Surrogate-model predictions

Within ML-estimated r2SCAN+rVV10, tetragonal copper gallium sulfide (110) with an α-V2C (110) overlayer (remark: this method failed a lab check: work of separation) is found to have a work of separation of 3.11 J/m².

Within ML-estimated r2SCAN+rVV10, titanium disilicide (021) (Cmcm) with a cubic SrPd2 (110) overlayer is found to have a work of separation of 3.18 J/m².

tetragonal trinickel phosphide (110) with an antiperovskite Ti3AlN (100) overlayer was studied in ML-estimated r2SCAN+rVV10, where its work of separation equals 3.42 J/m².

Within ML-estimated r2SCAN+rVV10, orthorhombic ditungsten carbide (111) with a β-W (100) overlayer is found to have a work of separation of 5.58 J/m².

Within ML-estimated r2SCAN+rVV10, cubic zinc aluminate (110) with an orthorhombic strontium stannate (001) overlayer is found to have a work of separation of 2.98 J/m².

hexagonal SrPd5 (0001) with a L10 platinum manganese (110) overlayer was studied in ML-estimated r2SCAN+rVV10, where its work of separation equals 3.75 J/m².

trigonal lanthanum oxide (0001) with a hexagonal manganese antimonide (10-11) overlayer was studied in ML-estimated r2SCAN+rVV10 (remark: this method failed a lab check: work of separation), where its work of separation equals 1.18 J/m².

CsCl-type YbIn (100) with a bcc tungsten (100) overlayer was studied in ML-estimated r2SCAN+rVV10, where its work of separation equals 3.43 J/m².

Within ML-estimated r2SCAN+rVV10, trigonal MgBe2N2 (0001) with a hexagonal ruthenium (10-11) overlayer (remark: this method failed a lab check: work of separation) is found to have a work of separation of 2.06 J/m².

Within ML-estimated r2SCAN+rVV10, Pbcn FeAl3Si2(001) on I4/mmm Ca4P2O(101) (remark: this method failed a lab check: work of separation) is found to have a work of separation of 1.54 J/m².

fcc gold (110) with an orthorhombic Zr2Se (110) overlayer was studied in ML-estimated r2SCAN+rVV10, where its work of separation equals 3.29 J/m².

CsCl-type TmTl (111) with a hexagonal Hf3Al3C5 (0001) overlayer was studied in ML-estimated r2SCAN+rVV10, where its work of separation equals 2.39 J/m².

Within ML-estimated r2SCAN+rVV10, tetragonal pentatungsten trisilicide (110) with a hexagonal Pt2Ge (10-10) overlayer is found to have a work of separation of 3.83 J/m².

trigonal magnesium chloride (0001) with a cubic cobalt disilicide (111) overlayer was studied in ML-estimated r2SCAN+rVV10 (remark: this method failed a lab check: work of separation), where its work of separation equals 0.29 J/m².

Within ML-estimated r2SCAN+rVV10, P63/mmc TlInS2(10-12) on P31c Si3N4(10-10) is found to have a work of separation of 1.24 J/m².

Within ML-estimated r2SCAN+rVV10, cubic rubidium hexachlorostannate (111) with a hexagonal Pt2Si3 (0001) overlayer (remark: this method failed a lab check: work of separation) is found to have a work of separation of 0.45 J/m².